Estimates, from a fitted model

Each compound, then its ML-estimated melting point [K]
Cd3Rh | 1118
Al2Te | 1176
Zr0.77Tb0.23Cl3.23 | 771
K3CeF6 | 1200
Pr2Pt | 1453
Ge2Re | 1643
O6PRbW | 1346
KTaW | 1620